formula & symmetry & system & theory & remark & result \\
\hline
Y2SeF4 & P42/mnm & - & ML-r2SCAN & - & CBM effective mass 0.9 mₑ \\
Pd6Se & P-31c & (11-23) surface & ML-r2SCAN & - & work function 5.0 eV \\
Pd6Ir3Co19Zn8Y4 & P63/mmc & - & ML-r2SCAN & - & shear modulus G 55 GPa \\
ZnNiP4O12 & C2/c & - & ML-r2SCAN+U & - & shear modulus G 44 GPa \\
Pd8InSb2 & C2/m & (51-1) surface & ML-r2SCAN & - & work function 4.7 eV \\
GaLiSiF6 & P312 & - & ML-r2SCAN & - & effective mass (holes) 1.8 mₑ \\
manganostibite (Mn7SbO12As) & - & (001)-oriented surface & ML-r2SCAN+U & - & ionization potential 5.1 eV \\
Os2Bi4Sr3O18 & P321 & neutral O monovacancy (V_{O}), O-rich & ML-r2SCAN+rVV10 & - & defect formation energy 1.1 eV \\
CaS & Fm-3m & Au on S's site & ML-HSE06 & further charges may be stable & (+/0) charge transition level above the VBM 1.3 eV \\
Ra3Se2O9 & Pc & (010)-oriented surface & ML-r2SCAN & - & ionization potential 5.8 eV \\
Fe2AlMg2PO9 & P-1 & - & ML-HSE06 & - & optical permittivity ε_opt 3.5 \\
Sn4FeHo2 & I4/mcm & (211)-oriented surface & ML-RPBE & - & C adsorption energy (RPBE) 2.5 eV \\
YGe3(010) [Cmcm] on a GaAs(110) [F-43m] substrate & - & - & ML-r2SCAN+rVV10 with HSE06 band edges & this method failed a lab check & Schottky barrier Φn 0.9 eV \\
Pb2MnO8Se2Cl & P21 & (100)-oriented surface, from the bulk band edges & ML-r2SCAN & - & ionization potential 6.8 eV \\
Ba6SeS5 & C2/m & N on Se's site & ML-HSE06 & further charges may be stable & (+/0) charge transition level above the VBM 0.9 eV \\
1L arsenene/NbN(100) & - & - & ML-r2SCAN+rVV10 & - & Wad (unrelaxed) 1.4 J m-2 \\